# Learned estimates of DFT results for known or invented materials (not simulated directly)

[ML-r²SCAN+D4] Sb16Se3 (No. 166): bulk modulus = 36.0 GPa
[ML-r2SCAN] DyNi2P2 (No. 139): bulk modulus = 161 GPa
[ML-r2SCAN] Sr2AuRhO6 (Imm2): bulk modulus = 97 GPa
[ML-r2SCAN] CaLaZnVN4 (No. 82): bulk modulus = 122 GPa
[ML-r2SCAN] Ba14Co21Ni22B16Ru7 (P1): bulk modulus = 87 GPa
[ML-r²SCAN+rVV10] Ca2MgAs2 (Ibam): bulk modulus = 49.9 GPa
[ML-r2SCAN] KMoWNO2 (P63/mmc): bulk modulus = 177 GPa
[ML-r²SCAN+rVV10] BaIn2O4 (No. 62): bulk modulus = 144 GPa